Mn5Si3O12 (I41/a) was studied in ML-DFT-HSE06, where its estimated band gap equals 2.44 eV.

amorphous 50.4Al2O3–40SiO2–9.6Sc2O3 (mol%) was studied in ML-DFT-HSE06 (remark: a learned potential made the glass), where its estimated gap with tail states equals 5.53 eV.

A neutral Mo vacancy (V_Mo) in Mo3Be2C (P4132) (Mo-rich chemical potentials) was studied in ML-DFT-r2SCAN, where its formation energy equals 2.67 eV.

Pb diffusion via vacancies in PbV2O6 (Pnma) (ion charge: 2, path: the easiest) was studied in ML-HSE06 on a learned potential's paths, where its migration barrier equals 1.63 eV.

Within ML-DFT-r2SCAN, a Ba3LiSbO6(10-14) slab (R-3) is found to have a surface energy of 0.80 J/m2.

FeS5 (Cmmm) was studied in ML-DFT-HSE06, where its estimated band gap equals 0.05 eV.

Within ML-r²SCAN with HSE06 band edges, the LaRh3–Ge (100) interface (remark: this method failed a lab check) is found to have an electron barrier of 0.52 eV.

Within ML-DFT-r2SCAN, the interface between crystalline Fe3Ti and amorphous HfO2, interfacial oxygen 2 nm⁻² (remark: a learned potential made the glass) is found to have a unrelaxed work of separation of 3.46 J/m².

Within ML-DFT-r2SCAN, the (Ag_Ga + Ga_Ag) defect complex in Ga4Ag3 (C2/c) (charge: 0) is found to have an energy to exchange two nearby atoms of 0.01 eV.

Within ML-DFT-r2SCAN, amorphous Si14Sn12As4S70 (remark: a learned potential made the glass) is found to have a static dielectric constant of 7.8.

YIn(BO3)2 (R-3) was studied in ML-DFT-r2SCAN, where its estimated band gap equals 4.73 eV.

Within ML-DFT-r2SCAN, SrLa2Se4 (R-3m) is found to have an electronic permittivity by r2SCAN of 6.12.